Properties predicted by machine learning for materials that may not exist.

With ML-r2SCAN+rVV10, we obtain for C12H8FeN4 (No. 15) a Poisson ratio of 0.305.
With ML-r2SCAN, we obtain for Y3GaO (P63/mmc) a cohesive energy of 5.13 eV/atom.
With ML-r2SCAN, we obtain for Co8Fe4Y (No. 139) a highest plasma frequency of 4.47 eV.
Calculations on Au4YSi2 (No. 65) with ML-r2SCAN yield a lowest plasma frequency of 5.38 eV.
Calculations on ZnZrF6 (zinc fluorozirconate) (No. 148) with ML-r2SCAN+U yield a vibrational free energy (50 K) of 48.4 meV/atom.
Calculations on Ama2 Sr2GeSe4(100) on P63mc InN(10-10) with ML-r2SCAN+rVV10 with HSE06 band edges yield a conduction offset (film less substrate) of 1.59 eV.
Calculations on BaMg3S4 (No. 13) (T = 300 K) with ML-r2SCAN yield a frequency below which heat is carried (50%) of 48.7 cm-1.
With ML-r2SCAN, we obtain for ordered Mg0.5Zn2Cd0.5N2 (No. 164) a hole Frohlich coupling of 1.46.